Estimates for ideal, clean interfaces

compound, method, remark, result
P63mc ZnO(10-10) on a R-3c IrF3(01-12) substrate, ML-r²SCAN+rVV10, -, interface separation energy 1.4 J/m2
Pm-3m ScRh3(110) on Pnma Bi2S3(100), ML-r²SCAN+rVV10, this method failed a lab check: work of separation, interface separation energy 2.3 J/m2
P6/mmm YCu5(0001) on a P63/mmc K3As(0001) substrate, ML-r²SCAN+rVV10, this method failed a lab check: work of separation, interface separation energy 0.7 J/m2
P63/mmc Ho(0001) on a R-3c NdAlO3(0001) substrate, ML-r²SCAN+rVV10, this method failed a lab check: work of separation, interface separation energy 2.2 J/m2
Pm-3m Ni3Ge(100) on a P63/mmc Co(0001) substrate, ML-r²SCAN+rVV10, -, interface separation energy 4.5 J/m2
P21/c Co2Al9(101) on a R-3 Ba2BiSbO6(10-11) substrate, ML-r²SCAN+rVV10, this method failed a lab check: work of separation, interface separation energy 2.1 J/m2
R-3m NaRhO2(0001) on a P-4m2 InGaP2(112) [zincblende (110)] substrate, ML-r²SCAN+rVV10, -, interface separation energy 0.6 J/m2
P63/mmc Ru(10-10) on a Fd-3m YPt2(110) substrate, ML-r²SCAN+rVV10, -, interface separation energy 4 J/m2
P-62m TaN(10-11) on a Pm-3m ZrIr3(110) substrate, ML-r²SCAN+rVV10, -, interface separation energy 4.1 J/m2
P63/mmc NiSb(10-10) on P42/mnm MoO2(100), ML-r²SCAN+rVV10, -, interface separation energy 0.4 J/m2
P-6m2 MoP(10-11) on Pnma TiSi(110), ML-r²SCAN+rVV10, -, interface separation energy 3.1 J/m2
P21/c Bi2O3(010) on a Fm-3m HfO2(110) substrate, ML-r²SCAN+rVV10, -, interface separation energy 0.9 J/m2
P63/mcm Hf5Al3N(10-10) on a P21/c LaTaO4(100) substrate, ML-r²SCAN+rVV10, this method failed a lab check: work of separation, interface separation energy 1.2 J/m2
Pm-3m VTc(111) on a P63/mmc MoSe2(0001) substrate, ML-r²SCAN+rVV10, this method failed a lab check: work of separation, interface separation energy 1.4 J/m2
Fm-3m Ni(111) on Fm-3m Cu(100), ML-r²SCAN+rVV10, -, interface separation energy 3.7 J/m2
Cmcm YGe(010) on Im-3m Mo(111), ML-r²SCAN+rVV10, -, interface separation energy 3.1 J/m2
I4/mcm Mo5Si3(101) on Pnma Ni2Si(001), ML-r²SCAN+rVV10, -, interface separation energy 4.3 J/m2
P21212 Pd7Se4(010) on an I23 Bi12GeO20(110) substrate, ML-r²SCAN+rVV10, this method failed a lab check: work of separation, interface separation energy 1 J/m2
P42/mnm RuO2(110) on a Pa-3 PdSb2(110) substrate, ML-r²SCAN+rVV10, -, interface separation energy 1.6 J/m2
R-3 ZnTiO3(10-14) on a Pnma Ca2Si(011) substrate, ML-r²SCAN+rVV10, -, interface separation energy 1.8 J/m2
P63/mcm Ti5Si3(10-10) on an Im-3m K(100) substrate, ML-r²SCAN+rVV10, -, interface separation energy 1 J/m2
Fd-3m Pd13Te3(100) on Fm-3m CaSe(100), ML-r²SCAN+rVV10, this method failed a lab check: work of separation, interface separation energy 1.3 J/m2
Fm-3m ScAs(100) on a P-6m2 GaSe(0001) substrate, ML-r²SCAN+rVV10, this method failed a lab check: work of separation, interface separation energy 0.3 J/m2
Cmcm YSi(010) on a Pm-3m HoTl(110) substrate, ML-r²SCAN+rVV10, -, interface separation energy 1.7 J/m2
Imma BaAg2(011) on a Pm-3m ThRh3(110) substrate, ML-r²SCAN+rVV10, -, interface separation energy 2.4 J/m2
P63/mmc Pm(0001) on C2/m As2Te3(100), ML-r²SCAN+rVV10, this method failed a lab check: work of separation, interface separation energy 2.4 J/m2
I4/mmm In(001) on an I41md NbP(101) substrate, ML-r²SCAN+rVV10, -, interface separation energy 2 J/m2
Cmcm YGe(001) on an Im-3m V(111) substrate, ML-r²SCAN+rVV10, -, interface separation energy 2.9 J/m2
Imma BaAg2(011) on a Pm-3m FeNi3(100) substrate, ML-r²SCAN+rVV10, -, interface separation energy 2.1 J/m2
Fm-3m CsH(100) on I41/a BaMoO4(001), ML-r²SCAN+rVV10, -, interface separation energy 0.3 J/m2
P3221 SiO2(10-11) on P212121 ZnO2H2(001), ML-r²SCAN+rVV10, -, interface separation energy 2.3 J/m2
interface between Y(0001) and TiSi-terminated Ti5Si3(0001) (Mn5Si3 structure), ML-r²SCAN+rVV10, "this method has passed no lab check, and failed one on pairs that react", work of interfacial separation per unit area 2.9 J/m2